| Compound | Space group | Theory | Result |
|---|---|---|---|
| BiGaO$_{3}$ | P2$_{1}$/c | ML-r²SCAN | m$_{h}$* 2.67 m_0 |
| NaGaGe2N4 | I-4 | an ML model of a calculation of effective masses (r2SCAN on HSE06's structure, without spin-orbit coupling) | mean hole effective mass m$_{h}$* 1.49 m_0 |
| Cs24Au8I12Br3Cl | C2/m | ML-r2SCAN+rVV10 | m$_{h}$* 5.4 m_0 |
| Ca$_{2}$MgO$_{3}$ | P$\bar{3}$m1 | ML-r²SCAN | m$_{h}$* 1.83 m_0 |